Machine-learning estimates, not calculations

{"formula": "3C-SiC", "case": "nearest-neighbour configuration of an interstitial Mn atom and Ga at a site normally held by C", "xc": "ML-estimated HSE06", "remark": "shallow levels aren't counted", "thermodynamic +2/+1 level above the valence band [eV]": 0.99}
{"formula": "monoclinic ZrO2", "case": "F_i defect and As occupying one O site side by side", "xc": "ML-estimated HSE06", "remark": "shallow levels aren't counted", "depth of the 0/-2 level below the CBM [eV]": 2.13}
{"formula": "monoclinic HfO2", "case": "I_O substitutional defect with Nb occupying one Hf site as its nearest neighbour", "xc": "ML-estimated HSE06", "E_B (neutral) [eV]": 1.73}